Estimates, from a fitted model

Columns: ML-estimated band gap [eV]; ML-estimated highest optical mode frequency [cm⁻¹]
MnO0.2Te0.8: 1.65 397
Mn13MgS10F10: 3.25 435
Rb2Pb0.99Al0.01I5.99 [Fm-3m, no. 225]: 1.57 153
K0.15Cs0.85Li2Cl3 [Pbcn]: 8.06 339
RbEuGe5B3O16: 3.86 1218
Cd0.4Ca0.6O: 3.82 472
Cr4I2O15: 1.97 1023
Cd0.68Hg0.32Se: 0.91 197
La0.9212Y0.0588AlO3: 5.87 758
HoBN3O12: 4.99 1768
LaAlTeO6: 4.95 749
Cu(BrO3)2 [P21]: 2.78 924
Ti0.03Zr0.97O2: 4.87 747
PtS1.4Se0.6: 0.87 341
CuCd2InS4: 1.59 324
MgFeMo3O8 [P6_3mc, no. 186]: 1.08 794
WS0.1O1.9: 1.16 753
Ga2Zr2O7 [Fm-3m]: 4.72 816
Be2.85Mg0.15P2: 1.73 681
RbYCdSe3 [Cmcm, no. 63]: 2.52 217
La3CuSn0.6Ge0.4Se7: 1.79 268
TlAsS1.38Se0.62: 1.83 355
In1.65Cu0.3Se2.7: 1.16 230
BaLaAgS2.5Se0.5: 2.51 273
Cs6Ag2Sn9Hg3Se25: 1.61 261
Fe0.05Ni0.95PS3: 1.57 593
Mg0.33Ni0.67O: 3.84 522
RhBrO: 1.58 599
GdV2InO8: 3.16 912
La2CdO4: 3.93 552
LiCdBr3: 4.36 262
Co2PdNa4Se12 [C2/m, no. 12]: 0.98 284